These calculated values have been blurred a little, so none is exact.

Evaluating the segregation energy (from the interior of Si) for Li in an interfacial interstitial site of the Si0.5Ge0.5/Si(110) heterostructure (0.6 × 10¹⁴ atoms per square centimeter) (remark: the alloy is an ordered stand-in) with approximate r²SCAN gives about -0.13 eV.
The approximate r²SCAN value of the binding energy (positive if they attract) (Sn_Si(0) + H_i(0) → Sn_Si–H_i(0)) for a complex of a substitutional tin impurity at the silicon site and a hydrogen interstitial defect in α-quartz silicon dioxide (P3_221) is 1.41 eV.
Turning to a complex of a substitutional carbon impurity at the gallium site and a substitutional iron impurity at the gallium site in gallium(III) nitride, the approximate HSE binding energy (positive if they attract) (Fermi level at the conduction band's bottom) amounts to 0.5 eV.
For a complex of a substitutional arsenic impurity at the silicon site and a hydrogen interstitial defect in zinc-blende SiGe (modeled as an ordered alloy) (remark: As_Si–H_i(0) can rearrange into a lower defect; As_Si–H_i can rearrange into a lower defect), we find the approximate HSE binding energy (positive if they attract) (between neutral defects) to be about 1.25 eV.
Using approximate r²SCAN, we find that the segregation energy (from the interior of Ge) for As substituting for Ge or Si at the interface of Ge grown on Si0.25Ge0.75(001) (0.79 × 10¹⁴ atoms per square centimeter) (remark: the alloy is an ordered stand-in) is 0.02 eV.
What does approximate r²SCAN give for the transition level above valence band (+1/0) of a complex of substitutional tellurium and a carbon interstitial defect in elemental silicon (remark: the host may rearrange around Te_Si–C_i(+1); the host may rearrange around Te_Si–C_i(0))? about 0.54 eV.
Q: What is the approximate HSE binding energy (positive if they attract) (between neutral defects) for a complex of a substitutional indium impurity at the gallium site and a substitutional nitrogen impurity at the arsenic site in gallium(III) arsenide? A: about 0.02 eV.
Estimated transition level above valence band (+3/+1) for a complex of a substitutional lithium impurity at the zinc site and a substitutional sulfur impurity at the oxygen site in zinc(II) oxide (remark: Li_Zn–S_O(+3) has rearranged away from the named sites; Li_Zn–S_O(+3) may not be converged) (approximate HSE): about 0.3 eV.
The value we adopt for the approximate r²SCAN segregation energy (from the interior of Si0.5Ge0.5) of Ga in place of Ge or Si at the interface of Si0.5Ge0.5 on Si(110) (0.6×10¹⁴ per cm²) (remark: the alloy is an ordered stand-in) is about 0.00 eV.
When a complex of a substitutional lanthanum impurity at the calcium site and a fluorine self-interstitial in cubic calcium difluoride (remark: the host may rearrange around La_Ca–F_i(-1); the host may rearrange around La_Ca–F_i(-2)) is treated with approximate HSE, the transition level above valence band (-1/-2) is 9.54 eV.
Modelling interstitial vanadium diffusion in rutile stannic oxide (P4_2/mnm, 4+ charge state, unpaired electrons: 1) with approximate r²SCAN, one finds that the migration barrier (along [0 0 1]) is 0.8 eV.
Note that the approximate r²SCAN migration barrier (in all three dimensions) for Cu migration by the vacancy mechanism in TiN (Fm-3m, rock-salt, on Ti's site, paired with a vacancy of Ti) is 2.8 eV.
With approximate HSE, the metastable transition level below conduction band (+1/0) for a complex of a substitutional lutetium impurity at the hafnium site and a substitutional nitrogen impurity at the oxygen site in monoclinic hafnium dioxide (remark: the host may rearrange around Lu_Hf–N_O(+1)) is 3.34 eV.
Note that the approximate PBE0 binding energy (positive if they attract) (N_B(0) + Si_B(+1) → N_B–Si_B(+1)) for N on B's site next to Si on B's site in h-BN (P63/mmc) is about 0.4 eV.
